Properties predicted by machine learning (not simulated directly)

With ML-r²SCAN+rVV10 with HSE06 band edges, we obtain for Fm-3m TiN(100) on Fm-3m LiI(100) (remark: this method failed a lab check) a barrier height Φ_Bn of 1.8 eV.
Calculations on orthorhombic Ru5Si3 (010)/orthorhombic lanthanum indate (110) with ML-r²SCAN+rVV10 with HSE06 band edges (remark: this method failed a lab check) yield a barrier height Φ_Bn of 1.4 eV.